Machine-learning estimates, not calculations

monoclinic HfO2 (space group P21/c), nearest-neighbor Sc_{Hf}–N_{O} pair; ML-hybrid DFT (HSE06) (remark: shallow levels aren't counted); ε(4+/3+) − E_v: 0.75 eV
alpha-Al2O3, nearest-neighbor K_{i}–C_{Al} pair; surrogate hybrid DFT (HSE06) (remark: shallow levels aren't counted); ε(0/-) − E_v: 5.6 eV
monoclinic ZrO2 (space group P21/c), nearest-neighbor F_{i}–Sb_{Zr} pair; ML-estimated hybrid DFT (HSE06) (remark: shallow levels aren't counted); ε(2+/+) − E_v: 0.33 eV